Rough figures, taken from calculations and perturbed at random

When F in place of one O atom next to a vacancy on the O site in hexagonal La2O3 (P-3m1) is calculated with approximate HSE06, the energy of the +2/+1 transition above the valence band top is 4.18 eV.
When the +2 state of the Be interstitial in diamond is calculated with approximate r2SCAN, the rate-limiting migration barrier (in all three dimensions) is 0.97 eV.
When substitutional Mg on the Zn site directly beside Li on the Zn sublattice in InGaZnO4 (P2/m) (an ordered alloy) is calculated with approximate HSE06, the binding energy (positive if they attract) (Li_Zn(-1) + Mg_Zn(0) → Li_Zn–Mg_Zn(-1)) is -0.16 eV.
When Sr substituting for Zr next to Al on the Zr sublattice in monoclinic ZrO2 (P21/c) is calculated with approximate HSE06 (remark: the host may rearrange around Al_Zr–Sr_Zr(-1); the host may rearrange around Sr_Zr(0)), the binding energy (positive if they attract) (Al_Zr(-1) + Sr_Zr(0) → Al_Zr–Sr_Zr(-1)) is 1.04 eV.
We ran approximate HSE06 on the N_O-V_Y pair in cubic Y2O3 and found that its binding energy (positive if they attract) (Fermi level at mid-gap) is 0.85 eV.
We ran approximate HSE06 on La occupying one Hf site adjacent to one F atom in place of a host O atom in Hf0.5Zr0.5O2 in hafnia's polar orthorhombic form, with Hf and Zr in alternate (001) planes (remark: the host may rearrange around F_O–La_Hf(+2); the host may rearrange around La_Hf(+1)) and found that its complex binding energy, F_O(+1) + La_Hf(+1) → F_O–La_Hf(+2) is 0.34 eV.
We ran approximate HSE06 on substitutional Sn on the Ga sublattice beside a Sc_Ga substitution in wurtzite GaN and found that its binding energy (positive if they attract) (Sc_Ga(0) + Sn_Ga(+1) → Sc_Ga–Sn_Ga(+1)) is 0.01 eV.
When one Si atom in place of a host Sb atom with the Be-on-Ga substitution as its nearest neighbour in cubic GaSb is calculated with approximate HSE06, the binding energy (positive if they attract) (Be_Ga(-1) + Si_Sb(-1) → Be_Ga–Si_Sb(-2)) is -0.6 eV.
We ran approximate HSE06 on Al on Si's site next to Al on Si's site in α-quartz SiO2 and found that its 0/-1 level, VBM-referenced is 1.19 eV.
When vacancy-assisted Sn on Zr sites (with V_Zr) in rock-salt ZrN is calculated with approximate r2SCAN, the activation energy for migration (in all three dimensions) is 4.02 eV.
When C on Al's site next to Mg on Al's site in alpha-Al2O3 (R-3c) is calculated with approximate HSE06, the thermodynamic +1/0 level above the valence band is 0.68 eV.
We ran approximate HSE06 on a complex of a Ge vacancy and a H_i interstitial in diamond-cubic Ge and found that its ε(-2/-3) referenced to the valence band edge is 0.75 eV.
When substitutional Si on the Ga sublattice next to substitutional Sn on the Ga sublattice in β-Ga2O3 is calculated with approximate HSE06, the complex binding energy with E_F at the host's own trapped hole's level is -0.26 eV.
When Cu(i) carrying total charge +2 in HfO2 (P21/c) (monoclinic, unpaired electrons: 1) is calculated with approximate HSE06, the migration barrier (in all three dimensions) is 3.36 eV.
When N at an O site paired with a missing O atom in B1 MgO is calculated with approximate HSE06, the association energy for N_O(-1) + v_O(0) → N_O–v_O(-1) is 0.07 eV.
When the nearest-neighbour configuration of substitutional O on the C site and F at an interstitial site in 4H-SiC is calculated with approximate HSE06, the binding energy in the neutral charge state is 4.83 eV.
We ran approximate HSE06 on the O vacancy in the first coordination shell of Li occupying one Be site in wurtzite BeO (remark: Li_Be–v_O(-3) is lower with its parts further apart) and found that its binding energy (positive if they attract) (Li_Be(-1) + v_O(-2) → Li_Be–v_O(-3)) is -0.85 eV.
We ran approximate r2SCAN on the Ga interstitial in the +3 charge state in bixbyite Sc2O3 and found that its rate-limiting migration barrier (in all three dimensions) is 0.74 eV.
We ran approximate HSE06 on the Mg_In-Ti_In complex in cubic In2O3 and found that its position of the +1/0 level above the VBM is 0.51 eV.
When the Si_Al-Zn_Al pair in wurtzite AlN (P63mc) is calculated with approximate HSE06, the energy lowering upon pairing, Si_Al(+1) + Zn_Al(0) → Si_Al–Zn_Al(+1) is 0.23 eV.
When La at a Ca site paired with substitutional Y on the Ca sublattice in alpha-CaF2 is calculated with approximate HSE06, the E(+2/+1) − E_VBM is 8.89 eV.
We ran approximate HSE06 on Al on Ti's site next to Mg on Ti's site in anatase TiO2 and found that its binding energy associated with Al_Ti(-1) + Mg_Ti(-2) → Al_Ti–Mg_Ti(-3) is 0.09 eV.
We ran approximate HSE06 on a vacancy of As next to a vacancy of B in c-BAs (remark: v_As–v_B(-2) can rearrange into a lower defect; v_As–v_B can rearrange into a lower defect; v_As(-1) can rearrange into a lower defect) and found that its binding energy (positive if they attract) (v_As(-1) + v_B(-1) → v_As–v_B(-2)) is 2.3 eV.
We ran approximate HSE06 on a complex of substitutional silicon on the germanium sublattice and silicon at a germanium site in alpha-quartz GeO2 and found that its stabilization energy of the pair in Si_Ge(0) + Si_Ge(0) → Si_Ge–Si_Ge(0) is -0.18 eV.